Estimates, from a fitted model

# ML-estimated band gap E_g [eV]; ML-estimated Debye temperature [K]; ML-estimated average volume per atom [Å^3]; ML-estimated bulk modulus [gigapascals]
Cd0.4Sc1.6O3 is 5.25 551 12.17 180
O₁₀Ta₂Zn₅ is 4.05 406 11.26 163
CsInSe1.84Te0.16 is 2.43 139 35.9 18.9
Cl₆K₂Pb is 2.96 152 28.7 13.5
PRuS0.8Se0.2 is 1.12 550 15.14 163
Sn₀.₈₈Ge₀.₁₂Se is 0.85 188 26.6 34.4
Ca₃NO₈Se₃ is 4.45 345 14.61 55
VCa₁.₈Mn₀.₂HO₅ is 2.46 432 12.53 75
KTa₂.₄Nb₀.₆O₈ is 3.77 378 14.01 109
Li2Tm2GeTeS9 is 2.14 270 21.5 43.7
BGaS₃ is 3.19 324 19.45 38.3
Ag₃NaSe₂ is 0.93 170 21.9 43.2
CoGe₂LaO₇ is 3.04 411 12.69 119
P2₁/c Cl₄Cu₃K₂O₁₂P₄ is 2.65 294 16.01 28.2
MgNb₂Rb₂Te₁₁ is 0.80 152 34.3 20.6
ZnSi₀.₅₁Ag₂Ge₀.₄₉Se₄ is 1.89 203 23.9 53
RbLi5S3 is 4.05 414 18.69 33.0
Ag₆Cs₂FeS₅ is 1.33 160 24.0 37.1
I4̄ GaGdHgSe₄ is 2.07 183 26.2 42.3
FeO₄Se is 2.39 369 13.06 55
K₂O₇Ti₃ is 3.37 498 13.65 98
TeRuSb0.2Bi0.8 is 0.19 280 22.8 100
Ir₆In₃₀.₇₂Al₁.₂₈S₂₁ is 1.51 220 23.0 61
InRbTe₂ is 1.88 141 36.9 17.4
Fm-3m PbS0.75Se0.25 is 0.33 179 26.8 53
KO₉Sc₃Zn₄ is 3.80 486 12.61 130
FeH₃ is 2.78 734 5.73 107
La₀.₉Nd₀.₁LuO₃ is 5.54 402 14.75 155
Cu₂Se₄SnSr is 1.59 218 25.1 42.8
Ag₂RbTe₄V is 0.69 116 32.6 16.3
K₀.₅₉Na₀.₄₁Ag₂PS₄ is 2.89 226 22.2 43.3
Sr₀.₃Ca₀.₃Mg₀.₂MoPb₀.₂O₄ is 3.61 342 13.96 74